The numbers that follow are not calculations or measurements: all are machine-learned estimates of what the specified method would give. Some random noise has been added.

The ML-predicted HSE06 number for the binding energy (separated minus paired, all defects neutral) of the O monovacancy with the Na_Al substitutional defect as its nearest neighbour in α-Al2O3 is about 6.8 eV.
Method: ML-predicted r2SCAN; property: interfacial segregation energy; structure: interstitial B placed at the Ca-on-Si(111) interface (remark: an idealized interface); value: about -3.65 eV.
For a single Co interstitial at the Si(001) face beneath a layer of amorphous SnO2 (remark: an idealized interface; a learned potential made the glass), we find the ML-predicted r2SCAN interface segregation energy to be -0.16 eV.
Density functional theory with ML-predicted HSE06 puts the binding energy for B on a host lattice site with a single Au interstitial as its nearest neighbour in Ge (Fd-3m) (remark: all defects neutral) at about 0.4 eV.
For substitutional N on the Ge site at the buried interface of Y3Si5 (AlB2 type with ordered vacancies)-covered Ge(001) (remark: an idealized interface), the ML-predicted r2SCAN segregation energy is -2.7 eV.
